Within ML-HSE06 with spin–orbit coupling, the CdSe–Cd0.3125Mg0.6875S heterointerface, (110) orientation, at the in-plane lattice constant of GaAs (remark: this method failed a lab check) is found to have a barrier height for holes going from the first layer to the second layer of 1.42 eV.
Within ML-r2SCAN+U, monoclinic CdInVF6 (space group C2, no. 5) is found to have a hole effective mass mh* of 4.2 m_e.
monoclinic BiMn3O8 (space group P21, no. 4) was studied in ML-hybrid DFT (HSE06), where its estimated bandgap equals 1.49 eV.
amorphous 58HfO2·18.3Al2O3·23.7SiO2 was studied in ML-r2SCAN+rVV10 (remark: a learned potential made the glass), where its energy of formation equals -3.41 eV/atom.
rhombohedral CaBi12BeTe21 (2-1-13) (space group R3, no. 146) was studied in an ML model of the study of adsorption in HSE06+D4 (starting from r2SCAN+rVV10's structures), where its O adsorption energy (HSE06+D4) equals 0.89 eV.
Pt(001) bonded to Ti-terminated aluminium diboride-type TiB2(0001) was studied in ML-r2SCAN+rVV10 (remark: this method failed a lab check), where its interfacial work of separation equals 6.40 J/m2.
orthorhombic Mg2Ni2H (100) (space group Cmce, no. 64) was studied in ML-DFT-PBEsol, where its work function equals 3.97 eV.
Within ML-DFT (r2SCAN), orthorhombic Y2CoAu4Ge2 (space group Cmmm, no. 65) is found to have a plasma frequency of 3.32 eV.
monoclinic BaHf4N6 (001) (space group P2/m, no. 10) was studied in ML-DFT (r2SCAN), where its ionization potential equals 1.21 eV.
Within ML-r2SCAN+rVV10, Fd-3m Ge(111) on P-4m2 CdZnTe2(112) [zincblende (110)] (remark: this method failed a lab check) is found to have an interfacial work of separation of 1.06 J/m2.
Within ML-r2SCAN with HSE06 band edges, NbCrN on β-Ga2O3(001) (remark: this method failed a lab check) is found to have a φBn of 0.18 eV.
Within ML-hybrid DFT (HSE06), the (101) surface of HgCd4Ga2Se8 (space group P2) (from the bulk band edges) is found to have an ionization potential of 6.29 eV.